All results below come from a machine-learned surrogate that estimates what the named method would give; none is a calculation or measurement. Some random noise has been added.

Surrogate HSE06 predicts the binding energy (neutral defects, > 0 is attractive) for the vacancy-Si pair (V_In–Si_Zn) in InGaZnO4 (P2/m, No. 10, ordered alloy phase) to be about 4.5 eV.
System: a nearest-neighbor Bi_O–C_In pair in bixbyite indium oxide (#206); functional: surrogate HSE06; binding energy (positive if they attract) (between neutral defects): 3.03 eV.
The surrogate HSE06 number for the binding energy Eb (energy cost of separating the pair) for neutral defects of an oxygen vacancy defect next to a copper substitutional on zirconium in monoclinic ZrO2 (P2_1/c) is about 5.5 eV.
Evaluating the dopant segregation energy (positive if the dopant prefers the semiconductor interior to every interface site) for S substituting for Si at the PtGe2/Si(110) interface (remark: an idealized interface) with surrogate r2SCAN gives -2.5 eV.
Going by surrogate r2SCAN, the relaxed separation work for the Bi(0001)/TaN-terminated tungsten carbide-type TaN(10-11) interface after the addition of a sheet density of 2.0e14 Mg atoms per cm² (remark: not checked against measurements) should be about 1.29 J/m².
Result for NiAl(110) on Ta-terminated Ta2B(001) with Si at a coverage of 0.71 ML between them (remark: this method has passed no lab check, and failed one on pairs that react), surrogate r2SCAN+rVV10 level, work of separation after relaxation: about 2.3 J/m².
Method: surrogate r2SCAN; property: bulk-to-interface transfer energy (dopant energy at the best interface site minus that in the semiconductor); structure: an interface between Sr and Ge(100) containing the Cr interstitial (remark: an idealized interface); value: -3.3 eV.
For reference, the surrogate r2SCAN segregation energy (best interface site versus semiconductor bulk, negative values favour pile-up) for an extra Hf atom between lattice sites sitting between the amorphous Hf0.6Mg0.4O1.6 film and the Si(100) surface (remark: an idealized interface; a learned potential made the glass) is -2.40 eV.
The surrogate r2SCAN functional places the segregation energy (negative when the best interface site is more stable than a site inside the semiconductor) for the Mo_i defect at an interface site in the Yb3Si5/Ge(100) stack (remark: an idealized interface) at -1.80 eV.
